A fitted model's guesses for known or invented materials (not calculations):

Calculations on an Y vacancy (Vac_Y) in YV6SiO10 (I-4) with ML-HSE (remark: further charges may be stable) yield a transition level above valence band (0/-1) of 0.64 eV.
Calculations on Mg3Al5Cu2B5O20 (P-1) with ML-GGA-PBEsol yield a bulk modulus of 175 GPa.
Calculations on the Si(110) [Fd-3m]/Si(110) [Fd-3m] interface, coincidence cell 3 with ML-r2SCAN+rVV10 with HSE06 band edges yield a valence offset (film less substrate) of -0.01 eV.
Calculations on NbNi4Zn3 (R-3m) with ML-r²SCAN yield a plasma frequency of 3.62 eV.